Q: What does ML-r²SCAN give for the W(H) alloy at 800 K?
A: The intergranular segregation free energy is -1.4 eV.

Task: estimate the ML-r²SCAN result for the Ag(Mn) alloy at 600 K.
Answer: intergranular segregation free energy 0.0 eV

Q: What does ML-r²SCAN give for the Co(O) alloy at 450 K?
A: The intergranular segregation free energy is -1.1 eV.

Q: What does ML-r²SCAN give for phosphorus in hexagonal close-packed cobalt at 450 K?
A: The intergranular segregation free energy is -0.8 eV.

Task: estimate the ML-r²SCAN result for O in Co at 600 K.
Answer: intergranular segregation free energy -1.0 eV

Q: What does ML-r²SCAN give for B in Rh at 500 K?
A: The intergranular segregation free energy is -1.2 eV.

Q: What does ML-r²SCAN give for La in Mo at 650 K?
A: The intergranular segregation free energy is -2.2 eV.

Task: estimate the ML-r²SCAN result for the Cu(Au) alloy at 500 K.
Answer: intergranular segregation free energy -0.3 eV

Task: estimate the ML-r²SCAN result for the Au(Se) alloy at 600 K.
Answer: intergranular segregation free energy -0.5 eV

Task: estimate the ML-r²SCAN result for the Al(Ru) alloy at 400 K.
Answer: intergranular segregation free energy -0.5 eV

Q: What does ML-r²SCAN give for Cr in Ag at 900 K?
A: The intergranular segregation free energy is 0.0 eV.

Q: What does ML-r²SCAN give for Bi in hcp Co at 400 K?
A: The intergranular segregation free energy is -1.0 eV.

Q: What does ML-r²SCAN give for the W(V) alloy at 600 K?
A: The intergranular segregation free energy is -0.2 eV.

Q: What does ML-r²SCAN give for the Ni(Tl) alloy at 750 K?
A: The intergranular segregation free energy is -1.0 eV.

Task: estimate the ML-r²SCAN result for the Rh(N) alloy at 900 K.
Answer: intergranular segregation free energy -0.8 eV

Q: What does ML-r²SCAN give for the Cu(Br) alloy at 800 K?
A: The intergranular segregation free energy is -1.1 eV.

Q: What does ML-r²SCAN give for the Rh(I) alloy at 600 K?
A: The intergranular segregation free energy is -1.3 eV.

Task: estimate the ML-r²SCAN result for zinc in hexagonal close-packed cobalt at 600 K.
Answer: intergranular segregation free energy -0.1 eV

Q: What does ML-r²SCAN give for the Ni(Sr) alloy at 550 K?
A: The intergranular segregation free energy is -2.2 eV.

Task: estimate the ML-r²SCAN result for Hf in Cu at 750 K.
Answer: intergranular segregation free energy -0.8 eV

Q: What does ML-r²SCAN give for the Ag(Ga) alloy at 850 K?
A: The intergranular segregation free energy is -0.2 eV.

Q: What does ML-r²SCAN give for Cr in Pd at 700 K?
A: The intergranular segregation free energy is -0.1 eV.

Q: What does ML-r²SCAN give for the Ag(Na) alloy at 600 K?
A: The intergranular segregation free energy is -0.3 eV.

Q: What does ML-r²SCAN give for molybdenum in hexagonal close-packed cobalt at 700 K?
A: The intergranular segregation free energy is -0.2 eV.

Task: estimate the ML-r²SCAN result for the Mo(Ir) alloy at 650 K.
Answer: intergranular segregation free energy -1.3 eV

Q: What does ML-r²SCAN give for the Pt(Li) alloy at 900 K?
A: The intergranular segregation free energy is 0.0 eV.

Q: What does ML-r²SCAN give for the Ni(Mg) alloy at 550 K?
A: The intergranular segregation free energy is -0.6 eV.

Q: What does ML-r²SCAN give for the Cu(H) alloy at 450 K?
A: The intergranular segregation free energy is -0.2 eV.

Task: estimate the ML-r²SCAN result for Sn in Rh at 650 K.
Answer: intergranular segregation free energy -0.5 eV

Task: estimate the ML-r²SCAN result for F in hcp Co at 500 K.
Answer: intergranular segregation free energy -1.2 eV

Q: What does ML-r²SCAN give for Cl in Ag at 800 K?
A: The intergranular segregation free energy is -0.5 eV.

Task: estimate the ML-r²SCAN result for the Ti(Hf) alloy at 850 K.
Answer: intergranular segregation free energy -0.1 eV